Estimates from a network trained on simulations for real and hypothetical materials

ML-HSE06 + spin-orbit coupling run on In₀.₉₃₇₅Ga₀.₀₆₂₅As₀.₉₃₇₅Sb₀.₀₆₂₅/In₀.₁₂₅Ga₀.₈₇₅As₀.₃₇₅Sb₀.₆₂₅ heterostructure (substrate: InP(001)) (remark: this method failed a lab check) finished: barrier height for electrons going from In₀.₉₃₇₅Ga₀.₀₆₂₅As₀.₉₃₇₅Sb₀.₀₆₂₅ to In₀.₁₂₅Ga₀.₈₇₅As₀.₃₇₅Sb₀.₆₂₅ = 0.64 eV
ML-RPBE run on Li2Ni2Al in R-3m, (0001) surface finished: DFT (RPBE) adsorption energy for H* = -0.45 eV
ML-r²SCAN+rVV10 run on HgTe₈Mo₂RuW₂ in R3̄m finished: bulk modulus B_0 = 43.8 GPa
ML-r²SCAN run on TiRuMo4 in F-43m finished: modulus of rigidity (G) = 85 GPa
ML-r²SCAN+rVV10 with HSE06 band edges run on Fd-3m Ge(110) on Cm AlGa3N4(010) [wurtzite (11-20)] finished: barrier height for holes going from Ge to AlGa₃N₄ = 2.34 eV
ML-HSE06+D3 run on HfWO₅ in P1̄ finished: estimated electronic band gap = 4.02 eV
ML-HSE06 on a learned potential's paths run on Sc₂SiO₅ (scandium oxyorthosilicate) in P1̄, Si vacancy diffusion, ion charge: 2, path: the easiest finished: migration energy ΔE_m = 2.38 eV
ML-r²SCAN run on CsBrO₄ (cesium perbromate) in Pnma (remark: without LO-TO splitting) finished: top zone-centre optical mode = 935 cm^-1
ML-r²SCAN run on a-ZrO₂ with a HfOs metal gate (remark: a learned potential made the glass) finished: unrelaxed W_ad = 4.08 J/m2
ML-r²SCAN run on In₄Ag₂₄Pt₉Au₃ in I4/mmm finished: estimated electronic band gap = 0.00 eV
ML-r²SCAN+rVV10 run on CsSnSb in P6₃mc finished: heat of formation = -0.44 eV per atom
ML-r²SCAN with hybrid band edges run on a-Mg₀.₇Nb₀.₃O₁.₈ deposited on tungsten disulfide monolayer (remark: a learned potential made the glass; this method failed a lab check) finished: conduction band offset (Mg₀.₇Nb₀.₃O₁.₈ minus WS₂) = 1.62 eV